Values estimated by a neural network for real and hypothetical materials (not first-principles results):

[ML-r2SCAN with HSE06 band edges] KPrMgCdS4 (P3m1), Cd on Mg's site, in the growth that favours it most (remark: further charges may be stable): formation energy at the VBM for charge state 0 = -0.06 eV
[ML-r2SCAN with HSE06 band edges] AgBiSe2 (silver bismuth selenide) (R-3m), Bi-site Sn, in the growth regime where the defect forms most readily (remark: further charges may be stable): formation energy at the VBM for charge state 0 = 0.44 eV
[ML-r2SCAN with HSE06 band edges] hexagonal tungsten bronze-type aluminum fluoride, interstitial Al, in the growth regime where the defect forms most readily (remark: further charges may be stable): formation energy at the VBM for charge state 0 = 5.02 eV
[ML-r2SCAN with HSE06 band edges] AgNiSbS3 (P212121), Ag-site Sr, in the growth regime where the defect forms most readily (remark: further charges may be stable): formation energy at the VBM for charge state 0 = 1.95 eV
[ML-r2SCAN+rVV10 with HSE06 band edges] Cu6UVS8 (P-42m), H interstitial, in the growth regime where the defect forms most readily (remark: further charges may be stable): formation energy at the VBM for charge state 0 = 1.80 eV
[ML-r2SCAN with HSE06 band edges] CdZn7Se8 (F-43m), Ga on Cd's site, in the growth that favours it most (remark: further charges may be stable): formation energy at the VBM for charge state 0 = 0.72 eV
[ML-r2SCAN with HSE06 band edges] Cu2CdSnSe2S2 (Fmm2), Sn-site Al, in the growth regime where the defect forms most readily (remark: further charges may be stable): formation energy at the VBM for charge state 0 = 1.04 eV
[ML-r2SCAN+rVV10 with HSE06 band edges] SrSe2F10 (C2/c), Se-site P, in the growth regime where the defect forms most readily (remark: further charges may be stable): formation energy at the VBM for charge state 0 = 2.13 eV
[ML-r2SCAN with HSE06 band edges] Ba2GdUO6 (Fm-3m), interstitial O, in the growth regime where the defect forms most readily (remark: further charges may be stable): formation energy at the VBM for charge state 0 = 1.89 eV
[ML-r2SCAN with HSE06 band edges] Mg3ZnO4 (Pm-3m), Mg-site Al, in the growth regime where the defect forms most readily (remark: further charges may be stable): formation energy at the VBM for charge state 0 = 2.40 eV
[ML-r2SCAN+rVV10 with HSE06 band edges] HgBaTeSe (R3m), Hg-on-Ba antisite, in the growth regime where the defect forms most readily (remark: further charges may be stable): formation energy at the VBM for charge state 0 = 0.91 eV
[ML-r2SCAN+rVV10 with HSE06 band edges] WSe2 (R3m), Nb on W's site, in the growth that favours it most (remark: further charges may be stable): formation energy at the VBM for charge state 0 = 0.18 eV